Surrogate-model predictions

Calculations on a complex of P at an Y site and Zr replacing an Y atom in bixbyite Y2O3 with ML-estimated HSE06 yield a binding energy for P_Y(+2) + Zr_Y(+1) → P_Y–Zr_Y(+3) of 0.07 eV.
Calculations on Lu on Hf's site next to N on O's site in monoclinic HfO2 with ML-predicted HSE06 yield a binding energy (positive if they attract) (Fermi level at mid-gap) of -0.42 eV.
Calculations on Se on N's site next to interstitial H in w-AlN with estimated HSE06 yield a binding energy of the neutral pair of 3.84 eV.
With ML-estimated HSE06, we obtain for one La atom in place of a host Zr atom immediately neighbouring a single Ba atom replacing Zr in monoclinic ZrO2 a binding energy at E_F = the conduction band's bottom of -0.09 eV.